Values estimated by a neural network for known or invented materials (not simulated directly).

With ML-r2SCAN+rVV10, we obtain for AlMg2CuSe4 (I-4) an estimated E_gap of 1.94 eV.
Calculations on the Pt(001)/NaTaO3(120) (orthorhombic perovskite structure) interface with ML-r2SCAN+rVV10 with HSE06 band edges yield an n-SBH of 1.01 eV.
Calculations on HgAg4Ge2S7 (Cc) with ML-HSE06 yield a formation energy of -0.31 eV per atom.
With ML-r2SCAN+rVV10, we obtain for P4/nmm SrHBr(001) on Fm-3m Pt(111) (remark: this method failed a lab check) an ideal work of separation (W_sep) of 0.68 J m-2.